Within ML-r2SCAN+rVV10 with HSE06 band edges, Ru(0001) in contact with lithium metasilicate-type Li2SiO3(100) is found to have an n-type Schottky barrier height of 3.27 eV.
amorphous Ge–Si–Se–S (31 at.% Ge, 26 at.% Si, 6 at.% Se and 37 at.% S) was studied in an ML model of a learned potential, where its density equals 2.87 g/cm3.
A W_Nb center in Ba2GaNbO6 in Fm-3m was studied in ML-r2SCAN with HSE06 band edges (remark: further charges may be stable), where its acceptor level (0/1-) above Ev equals 4.28 eV.
Within ML-r2SCAN+rVV10, Hf(0001) in contact with Mo-terminated CuAl2-type Mo2B(001) (remark: this method failed a lab check) is found to have a work of separation of 4.76 J/m2.
Within ML-HSE06 + SOC, the CdSTe (25% Te)/HgCdS (31.25% Hg) heterojunction, strained to InP (001) (remark: this method failed a lab check) is found to have a conduction-band edge of Hg0.3125Cd0.6875S above that of CdS0.75Te0.25 of -0.42 eV.
Within ML-r2SCAN with HSE06 band edges, TiCu on an InAs(001) substrate (remark: this method failed a lab check) is found to have an n-type Schottky barrier height of -0.46 eV.
Within ML-r2SCAN+rVV10, the (110) surface of Li2ZnSnTe4 in I-42m is found to have an IP of 5.53 eV.
the SiGe (84.375% Ge)/ZnCdS (31.25% Zn) heterojunction, strained to Ge (001) was studied in ML-HSE06 + SOC (remark: this method failed a lab check), where its conduction-band edge of Zn0.3125Cd0.6875S above that of Si0.15625Ge0.84375 equals -0.42 eV.
Within ML-r2SCAN+rVV10, Hf2TeS3 in P3m1 is found to have a hole effective mass of 0.48 m₀.
P vacancy in Be3Bi2P4 in Pna21 was studied in ML-r2SCAN with HSE06 band edges (remark: further charges may be stable), where its acceptor level (0/1-) above Ev equals 0.58 eV.
The (111) surface of TiS2 in Pbcn (from the bulk band edges) was studied in ML-HSE06, where its IP equals 6.26 eV.
Within ML-r2SCAN+rVV10, amorphous SiC (atomic ratio Si:C = 11:89, 2.452 g/cm3) (remark: a learned potential made the glass) is found to have an elastic modulus (E) of 278 GPa.